Neither calculated nor measured, every value below is a machine-learned model's estimate of what the named method would find. Some random noise has been added.

For the interface between Sn(100) and W-terminated W2B(001) containing a sheet density of 1.4e15 H atoms per cm² (remark: this method has passed no lab check, and failed one on pairs that react), the interfacial work of separation (both surfaces relaxed, impurity retained by the one that binds it more strongly) at the estimated r²SCAN+rVV10 level of theory is 1.1 J/m².
For W at an interstitial site adjacent to P replacing Ga in CuAu-I ordered InGaAs2 (an ordered alloy), estimated HSE06 gives the Eb (positive if bound) for neutral defects as 2.1 eV.
The predicted relaxed work of separation for an overlayer of Nb(110) on Ti2N(111) with 13.2 S atoms per square nanometre at the buried interface (remark: not checked against measurements), using estimated r²SCAN, is 1.73 J/m².
The estimated r²SCAN work of separation after relaxation for Cu(111) on β-gallia-type Ga2O3(010) with B at 5.8 atoms per nm² between them (remark: not checked against measurements) is 1.1 J/m².
The estimated HSE06 functional places the binding energy (positive = bound) for neutral pair from neutral constituents for cadmium at a substitutional site adjacent to aluminum in an interstitial position in Ge at 1.8 eV.
At the estimated r²SCAN level, the segregation energy per atom (most stable interface position minus a position inside the semiconductor) for an interstitial Fe atom at the junction of GdSi2 and Si(100) (remark: an idealized interface) is -3.2 eV.
The value we adopt for the estimated HSE06 complex binding energy (neutral defects, isolated defects minus complex) of S on O's site next to interstitial Pt in alpha-quartz GeO2 (P3121) is 0.1 eV.
With exchange and correlation described by estimated r²SCAN, the separation energy per unit area (after relaxation, impurity kept on the side that minimizes the energy) for W(110) on TaN-terminated tungsten carbide-type TaN(10-11) with H at a coverage of 1/3 ML where the two meet (remark: not checked against measurements) is 3.3 J/m².
For B occupying one Si site at the buried interface of a-Zn0.7Zr0.3O1.3-covered Si(100) (remark: an idealized interface; a learned potential made the glass), we find the estimated r²SCAN segregation energy (dopant energy at the best interface site minus that inside the semiconductor) to be -0.5 eV.
The estimated r²SCAN+rVV10 result for the relaxed work of separation (cost per unit area of detaching the film, with the impurity on the more favourable face) of Ru(0001) bonded to LaAlO3(10-14) with B at 3.3 atoms per nm² in between (remark: this method failed a lab check: a work of adhesion's change between two substrates) is 1.7 J/m².
At the estimated HSE06 level, the attachment energy (one extra neutral interstitial joining a neutral cluster, positive if bound) for an interstitial vanadium atom bound to a vacant site bordered by one Zn in substitutional positions in diamond cubic Si (Fd-3m) is 2.8 eV.
